Machine-learning estimates, not calculations

| formula | method | remark | work of separation W_sep [J/m2] |
|---|---|---|---|
| LiTaO₃(112̄0) with a Pt(111) overlayer | ML-estimated r2SCAN+rVV10 | this method failed a lab check: a work of adhesion's change between two substrates | 1.33 |
| Cmcm YGe₃(001) on P2₁/m In₆S₇(101) | ML-estimated r2SCAN+rVV10 | this method failed a lab check: work of separation | 0.87 |
| Pa3̄ PdSb₂(100) on Ibam V₆Si₅(110) | ML-estimated r2SCAN+rVV10 | - | 2.13 |
| P63/mcm Hf5Ge3(10-10) on Fm-3m LiBr(110) | ML-estimated r2SCAN+rVV10 | this method failed a lab check: work of separation | 0.93 |
| CaO(001) with an Au(001) overlayer | ML-estimated r2SCAN+rVV10 | this method failed a lab check: a work of adhesion's change between two substrates | 0.91 |
| Cmcm BaPd(111) on Pnma Ca₂Sn(001) | ML-estimated r2SCAN+rVV10 | this method failed a lab check: work of separation | 1.06 |
| Im3̄m V(110) on Pnnm Pd₂B(101) | ML-estimated r2SCAN+rVV10 | - | 4.57 |
| Pnnm CuSe₂(001) on P2₁/m ZrTe₃(001) | ML-estimated r2SCAN+rVV10 | - | 0.32 |
| P4/mmm CuAu(001) on P4̄2m AgIn₅Se₈(001) | ML-estimated r2SCAN+rVV10 | this method failed a lab check: work of separation | 1.39 |
| P6₃/mmc Zr₃Al₃C₅(0001) on Pnma TiSi(001) | ML-estimated r2SCAN+rVV10 | - | 2.18 |
| P4/nmm PbBrF(001) on P4/nmm AgLaOS(001) | ML-estimated r2SCAN+rVV10 | - | 0.51 |
| P2/c ZnWO₄(010) on P4₁2₁2 SiO₂(100) | ML-estimated r2SCAN+rVV10 | - | 1.83 |
| I4̄2d MgGeAs₂(001) on R3̄m CuAlO₂(011̄2) | ML-estimated r2SCAN+rVV10 | - | 1 |
| I4/mmm Ba₂ZrO₄(001) on Fm3̄m NaI(100) | ML-estimated r2SCAN+rVV10 | - | 0.3 |
| I-43d Cu15Si4(110) on P213 PtAl(110) | ML-estimated r2SCAN+rVV10 | - | 3.29 |
| I4/mmm Pt₂Si(101) on Pm3̄m RuAl(100) | ML-estimated r2SCAN+rVV10 | - | 3.81 |
| Cmcm BaPd(010) on Pca2₁ HfO₂(100) | ML-estimated r2SCAN+rVV10 | this method failed a lab check: work of separation | 0.84 |
| Pnnm NiSb₂(010) on Pnma LaYO₃(110) | ML-estimated r2SCAN+rVV10 | this method failed a lab check: work of separation | 0.81 |
| I4̄2m Cu₂CdGeSe₄(001) on Fm3̄m LaN(100) | ML-estimated r2SCAN+rVV10 | - | 0.91 |
| α-silicon nitride-structured Si₃N₄(101̄0) with a Cd(0001) overlayer | ML-estimated r2SCAN+rVV10 | this method failed its lab check | 1.13 |
| Fm-3m SrF2(111) on P-3m1 HfSe2(0001) | ML-estimated r2SCAN+rVV10 | - | 0.24 |
| I4₁md NbP(101) on I4₁/amd HfSiO₄(100) | ML-estimated r2SCAN+rVV10 | this method failed a lab check: work of separation | 1.42 |
| Fd3̄m LaRh₂(111) on Pm3̄m YbIn(111) | ML-estimated r2SCAN+rVV10 | - | 2.62 |
| Pnma PdSi(101) on R3̄c AlF₃(101̄1) | ML-estimated r2SCAN+rVV10 | this method failed a lab check: work of separation | 0.39 |
| Pm3̄m YbIn(110) on I4/mmm ZrH₂(101) | ML-estimated r2SCAN+rVV10 | - | 1.8 |
| Fm3̄m Al(110) on P3̄m1 Ag₂F(011̄1) | ML-estimated r2SCAN+rVV10 | - | 2.19 |
| F4̄3m GaAs(111)B on I222 Ag₂BaSnS₄(010) | ML-estimated r2SCAN+rVV10 | - | 0.62 |
| P6₃/mmc ScTe(101̄1) on Im3̄m Cr(100) | ML-estimated r2SCAN+rVV10 | - | 2.03 |
| I4/mmm Gd₂BiO₂(101) on P6₃/mmc PtSb(101̄1) | ML-estimated r2SCAN+rVV10 | - | 1.43 |
| P6̄m2 WC(112̄0) on Pm3̄m BaNbO₃(110) | ML-estimated r2SCAN+rVV10 | - | 1.9 |
| P42/mnm CoGa3(111) on I4/mmm WSi2(101) | ML-estimated r2SCAN+rVV10 | - | 2.57 |
| C2/m Ni₃Sn₄(100) on Pm3̄m AuZn(111) | ML-estimated r2SCAN+rVV10 | - | 2.54 |